| Crystal | Space group | System | Method | Remark | Result |
|---|---|---|---|---|---|
| TiAl(101) on a TeO2(100) (paratellurite structure) substrate | - | - | ML-r²SCAN+rVV10 | this method failed a lab check | interfacial work of separation 4.61 J/m2 |
| amorphous Mg53Te47 oxynitride with 11% N | - | - | an ML model of a learned potential | - | mass density 4.20 g/cm3 |
| Ni3Zr gate on a-Al2O3 | - | - | ML-r2SCAN | a learned potential made the glass | work of separation with slabs frozen at the interface geometry 2.23 J/m2 |
| BeWN2 | P6_3/mmc | - | ML-HSE06 | - | predicted band-gap energy 1.71 eV |
| La3Sn7 on InP(110) | - | - | ML-r2SCAN | - | γ_int 0.02 J/m2 |
| BaMgSe2 | Pnma | point defect V_{Ba} | ML-r²SCAN+rVV10 with HSE06 band edges | further charges may be stable | trap level Et − Ev (-1/0) 0.59 eV |
| phosphorus in aluminum at 450 K | - | - | ML-r2SCAN | - | intergranular segregation free energy -0.61 eV |
| ErMnRhSi2 | I-4m2 | (101) surface | ML-r2SCAN | - | WF 3.34 eV |